About these data: all values are estimated by a machine-learned model of the named method and are neither calculated nor measured. Some random noise has been added.

We consider the Sn (100)/Ti-ended Ti5Si3 (0001) (Mn5Si3 type) boundary decorated with B at 2.8 atoms per nm² (remark: this method has passed no lab check, and failed one on pairs that react), for which the ML-predicted r²SCAN+rVV10 interfacial work of separation is 2.31 J/m^2.
The work of separation for Cr (110)/Ta2C (01-11) (anti-CdI2 type) with N at 0.57 monolayer coverage between film and substrate (remark: not checked against measurements), according to ML-predicted r²SCAN, is 3.2 J/m^2.
In the case of HfC (001) (rock salt type) covered first with 5.6e14 atoms/cm² of B and then with Ag (001) (remark: this method has passed no lab check, and failed one on pairs that react), the work of separation (relaxed separated slabs minus the joined interface, per unit area, with the impurity on its preferred side) from ML-predicted r²SCAN+rVV10 is 2.29 J/m^2.
Next is an overlayer of W (110) on CaF2 (111) (fluorite type) with a sheet density of 2.6e14 Cl atoms per cm² at the buried interface (remark: this method failed a lab check: a work of adhesion's change between two substrates), where ML-predicted r²SCAN+rVV10 puts the relaxed adhesion energy (work per area to split the interface, minimized over which surface keeps the impurity) at 0.2 J/m^2.
Q: What is the ML-predicted r²SCAN relaxed interfacial work of separation for NiAl (110)/TaB (111) (CrB type) with 9.0 O atoms per square nanometre between film and substrate (remark: not checked against measurements)? A: 1.30 J/m^2.
Going by ML-predicted r²SCAN, the relaxed work of separation for the Ga (010)/NaF (001) (rock salt type) junction incorporating 0.56 ML of N (remark: not checked against measurements) should be 0.2 J/m^2.
